Estimates for ideal, clean interfaces

formula	method	remark	work of separation [J/m²]
MnGa(001)/hexagonal CdS(10-10) junction	ML-r²SCAN+rVV10	this method failed a lab check: work of separation	1.51
Nb2C(011)/Sb2S3(100) junction	ML-r²SCAN+rVV10	this method failed a lab check: work of separation	2.3
MoB2(01−12)–Mo(110) interface	ML-r²SCAN+rVV10	this method has passed no lab check, and failed one on pairs that react	4.4
TiO(001)/Ag2F(01-11) junction	ML-r²SCAN+rVV10	-	2.97
PtSi(011)–Rh(001) interface	ML-r²SCAN+rVV10	this method has passed no lab check, and failed one on pairs that react	4.25
Cmcm LaRh(111) on P-3m1 MgAl2C2(0001)	ML-r²SCAN+rVV10	this method failed a lab check: work of separation	1.61
NiSi2(111)/Mo(100) junction	ML-r²SCAN+rVV10	-	4.63
BaO(100)/AgScSe2(10-14) junction	ML-r²SCAN+rVV10	-	0.92
Fd-3m C(110) on P21/c As2Se3(010)	ML-r²SCAN+rVV10	-	1.05
Li3Sb(110)/YNiBi(110) junction	ML-r²SCAN+rVV10	-	1.76
WB2(0001)/YPt3(111) junction	ML-r²SCAN+rVV10	-	5.15
VIr3(110)/TmAu(110) junction	ML-r²SCAN+rVV10	-	3.98
P-3m1 BaMg2Sb2(10-11) on C2/m As2Te3(001)	ML-r²SCAN+rVV10	-	0.46
AlNbO4(001)/cubic CdS(110) junction	ML-r²SCAN+rVV10	-	0.49
BaCu4S3(010)/Li2S(111) junction	ML-r²SCAN+rVV10	-	0.53
Pd(111)/SrPd5(0001) junction	ML-r²SCAN+rVV10	-	3.38
TaB(010)/Au(110) junction	ML-r²SCAN+rVV10	-	3.92
ZrTe(10-10)/TbN(100) junction	ML-r²SCAN+rVV10	this method failed a lab check: work of separation	0.56
SmRh(110)/Nb3Al2C(110) junction	ML-r²SCAN+rVV10	-	3.25
Cu(110)/CaIr2P2(10-10) junction	ML-r²SCAN+rVV10	this method failed a lab check: work of separation	2.12
NaMgF3(010)/ZnGeN2(010) junction	ML-r²SCAN+rVV10	-	1.43
ZnTiO3(0001)/RbSmSe2(0001) junction	ML-r²SCAN+rVV10	-	0.47
R-3m RbLaS2(0001) on Pmn21 Ag3AsS4(010)	ML-r²SCAN+rVV10	-	0.26
P4/mmm CuAu(001) on R-3m KYS2(10-14)	ML-r²SCAN+rVV10	this method failed a lab check: work of separation	1.25